# A fitted model's guesses for materials that may not exist (not calculations)

ML-DFT (r2SCAN) run on Sc-Mn-Ni compound ScMn₃Ni₈ (space group Cmm2, no. 35), (010) surface finished: work function Φ = 4.24 eV